A fitted model's guesses for known or invented materials (not simulated directly):

SrAgIn5 in P4/mmm, no. 123 | ML-r2SCAN | elastic stiffness C11 69 GPa
Y8ZnBi4S3 in R-3m, no. 166 | ML-r²SCAN+rVV10 | elastic stiffness C11 119 GPa
Al4Co3Si3Ge3Rh3 in P1, no. 1 | ML-r2SCAN | elastic stiffness C11 286 GPa
BaSr2Ga2As4 in C2/m, no. 12 | ML-r²SCAN+rVV10 | elastic stiffness C11 76 GPa
TaRu5Si4 in P4/mmm, no. 123 | ML-r2SCAN | elastic stiffness C11 499 GPa
Y3U4Al2 in P4mm, no. 99 | ML-r2SCAN | elastic stiffness C11 108 GPa
CaIF in P4/nmm, no. 129 | ML-r²SCAN+rVV10 | elastic stiffness C11 87 GPa
Cd8Ga4Si3Se14S6 in I-42m, no. 121 | ML-r²SCAN+rVV10 and r²SCAN | elastic stiffness C11 61 GPa
Zr3PdIr2Ge3 in P-62m | ML-r2SCAN | elastic stiffness C11 277 GPa
AuFeSi in Pnma, no. 62 | ML-r2SCAN | elastic stiffness C11 194 GPa
Ba2Mg3AgAu2 in P-4m2, no. 115 | ML-r2SCAN | elastic stiffness C11 56 GPa
HfZn5Sn4 in P4/mmm, no. 123 | ML-r2SCAN | elastic stiffness C11 104 GPa
Ba2CoTiN in P4/mmm, no. 123 | ML-r2SCAN | elastic stiffness C11 102 GPa
Mg2PdAu2 in C2/m, no. 12 | ML-r2SCAN | elastic stiffness C11 152 GPa
Ta4TeB6 in Cmmm | ML-r2SCAN | elastic stiffness C11 417 GPa
Hf4Mn6Co3RhAu2 in I4/mmm, no. 139 | ML-r2SCAN | elastic stiffness C11 242 GPa